## P4/mbm Nb3B2(111) on P63/mmc Ru(10-11)
ML-r²SCAN+rVV10 results
remark: this method failed a lab check
interface separation energy: 5.68 J/m2

## P63mc InN(10-10) on F-43m CuCl(110)
ML-r²SCAN+rVV10 results
remark: this method failed a lab check
interface separation energy: 1.07 J/m2

## I4/mmm Y2BiO2(001) on Pm-3m Ti3AlN(100)
ML-r²SCAN+rVV10 results
remark: this method failed a lab check
interface separation energy: 2.42 J/m2

## R-3c Ga2O3(0001) on Pbca ZnAs(001)
ML-r²SCAN+rVV10 results
remark: this method failed a lab check
interface separation energy: 1.00 J/m2